Machine-learning estimates, not calculations

According to surrogate HSE06, La substituting for In as a nearest neighbour of Ga at a site normally held by In in bixbyite In2O3 has a binding energy for Ga_In(0) + La_In(0) → Ga_In–La_In(0) of 0.16 eV.
At the ML-estimated HSE06 level, boron substituting for magnesium paired with a hafnium atom occupying a magnesium site in rock-salt MgO shows an energy gain upon B_Mg(+1) + Hf_Mg(+2) → B_Mg–Hf_Mg(+3) of 0.01 eV.
At the ML-HSE06 level, C on F's site next to Sn on Ca's site in cubic CaF2 (remark: shallow levels aren't counted) shows an energy of the +7/+5 transition above the valence band top of 2.6 eV.
At the estimated HSE06 level, substitutional Re on the Ga site and the V_Ga defect on neighbouring sites in wurtzite GaN (space group P63mc) shows a binding energy (positive if they attract) (Re_Ga(+1) + v_Ga(-2) → Re_Ga–v_Ga(-1)) of 2.7 eV.
At the surrogate r2SCAN level, Co substituting C and migrating via a C vacancy carrying total charge +1 in SiC (3C) shows a migration energy of 5.19 eV.
At the ML-estimated HSE06 level, a nearest-neighbor pair of a V_Si vacancy and Sc replacing a Si atom in α-quartz SiO2 shows a binding energy (Fermi level at the conduction band's bottom) of -1.42 eV.
According to ML-predicted HSE06, the Ga_O-Na_i pair in beta-Ga2O3 (space group C2/m) has a binding energy evaluated at the conduction band's bottom of 0.68 eV.
According to estimated HSE06, one Ni atom in an interstitial position adjacent to the P-on-C substitution in C (space group Fd-3m) has a binding energy (positive if they attract) (between neutral defects) of 2.02 eV.